Learned estimates of DFT results for materials that may not exist (not calculations)

Calculations on Mg on O's site in MgZnCu8O10 (space group Pmmn) with ML-HSE06 (remark: further charges may be stable) yield a (0/1-) charge transition level above the VBM of 1.96 eV.

With ML-DD-RSH-CAM, we obtain for a nitrogen dopant on an oxygen site in LaBO3 (space group P21/m) (remark: further charges may be stable) a (0/1-) charge transition level above the VBM of 3.61 eV.

Calculations on Te on Se's site in Zn5TeSe4 (space group I-4m2) with ML-HSE06 (remark: further charges may be stable) yield a (0/1-) charge transition level above the VBM of 2.31 eV.

With ML-DD-RSH-CAM, we obtain for hydrogen in an interstitial position in Mo2Zn3O9 (space group P21/m) (remark: further charges may be stable) a (0/1-) charge transition level above the VBM of 5.63 eV.

With ML-HSE06, we obtain for a tungsten dopant on a tantalum site in TaLi7O6 (space group R3) (remark: further charges may be stable) a (0/1-) charge transition level above the VBM of 4.68 eV.

Calculations on hydrogen in an interstitial position in Bi4Au3Y3 (space group I-43d) with ML-r²SCAN+rVV10 with HSE06 band edges (remark: further charges may be stable) yield a (0/1-) charge transition level above the VBM of 0.64 eV.

With ML-DD-RSH-CAM, we obtain for a nickel-site vacancy in GaNiSeS (space group I212121) (remark: further charges may be stable) a (0/1-) charge transition level above the VBM of 0.73 eV.

Calculations on a sulfur-site vacancy in Ga2CaS4 (space group Fddd) with ML-DD-RSH-CAM (remark: further charges may be stable) yield a (0/1-) charge transition level above the VBM of 3.59 eV.